A fitted model's guesses (not simulated directly):

Ca7CuZr2O12 [C2], Ca and Cu on each other's sites, charge: 0 | ML-DFT-r2SCAN | formation energy of a close antisite pair: 0.07 eV
TiVPtZn [F$\bar{4}$3m], paired Pt-on-V and V-on-Pt antisites, charge: 0 | ML-DFT-r2SCAN | formation energy of a close antisite pair: 1.11 eV
Be$_2$InPN$_4$ [I$\bar{4}$2m], In_P–P_In double antisite, charge: 0 | ML-DFT-r2SCAN | formation energy of a close antisite pair: 4.42 eV
Ru$_7$OsO$_{16}$ [Immm], Os_Ru–Ru_Os double antisite, charge: 0 | ML-DFT-r2SCAN | formation energy of a close antisite pair: 0.00 eV